Calculated results with some random noise added

formula & case & functional & remark & binding energy associated with F_O(+1) + O_i(+1) → F_O–O_i(+2) [eV] \\
\hline
polar orthorhombic HfO2 & nearest-neighbor pair of an extra, interstitial O atom and F replacing an O atom & approximate HSE06 & the host may rearrange around F_O–O_i(+2) & -0.46 \\